Machine-learning estimates for materials that may not exist (not calculations):

Mn2BaO4(100) slab (Fd-3m, #227) | ML-r²SCAN | estimated electronic band gap of the surface 1.16 eV
PbSiSb2O8 (Cmmm), (010) surface | ML-r²SCAN+U | estimated electronic band gap of the surface 1.73 eV
Na4WO5 (C2/c), (110) surface | ML-r²SCAN | estimated electronic band gap of the surface 3.53 eV
CrPb3O5(101) slab (I4/mcm, #140) | ML-r²SCAN+U | estimated electronic band gap of the surface 1.21 eV
ZnSb (Pbca), (001) surface | ML-r²SCAN | estimated electronic band gap of the surface 0.39 eV
As2Te2O9(141) slab (Cc, #9) | ML-r²SCAN | estimated electronic band gap of the surface 3.04 eV
Al2CaO4(001) slab (Imma, #74) | ML-r²SCAN | estimated electronic band gap of the surface 4.13 eV
Sr3Nd(BO3)3 (R-3), (31-42) surface | ML-r²SCAN (remark: 4f levels left out) | estimated electronic band gap of the surface 3.23 eV
TeS3(100) slab (P-1, #2) | ML-r²SCAN+rVV10 | estimated electronic band gap of the surface 1.32 eV
K2O(111) slab (Pn-3m, #224) | ML-r²SCAN | estimated electronic band gap of the surface 1.00 eV
SB13C2(011) slab (Imma, #74) | ML-r²SCAN | estimated electronic band gap of the surface 0.23 eV
TiBiAsO6(0001) slab (P-31c, #163) | ML-r²SCAN | estimated electronic band gap of the surface 1.92 eV
CsH4PO8Mo(10-1) slab (P21, #4) | ML-r²SCAN+rVV10 | estimated electronic band gap of the surface 3.36 eV
Ca7Cu8NiO16 (Pmm2), (102) surface | ML-r²SCAN+U | estimated electronic band gap of the surface 0.39 eV
Ta2O5(111) slab (C2/c, #15) | ML-r²SCAN | estimated electronic band gap of the surface 3.36 eV
Pb3O4(001) slab (Pbam, #55) | ML-r²SCAN | estimated electronic band gap of the surface 1.30 eV
MoInO4(011) slab (Cmcm, #63) | ML-r²SCAN | estimated electronic band gap of the surface 1.12 eV
V2OF2(01-12) slab (P-3m1, #164) | ML-r²SCAN | estimated electronic band gap of the surface 1.25 eV
Co2CuF6(110) slab (P42nm, #102) | ML-r²SCAN+U | estimated electronic band gap of the surface 0.61 eV
Ni2Ba2HF7(001) slab (P21/m, #11) | ML-r²SCAN+U | estimated electronic band gap of the surface 4.24 eV
MoMgLa2O6(11-1) slab (P-1, #2) | ML-r²SCAN+U | estimated electronic band gap of the surface 1.56 eV
BaAgPS4 (I-4), (110) surface | ML-r²SCAN | estimated electronic band gap of the surface 2.34 eV
CrSe3(10-1) slab (P21/m, #11) | ML-r²SCAN+rVV10 | estimated electronic band gap of the surface 0.35 eV
W2AgScO8(11-1) slab (C2/m, #12) | ML-r²SCAN | estimated electronic band gap of the surface 2.89 eV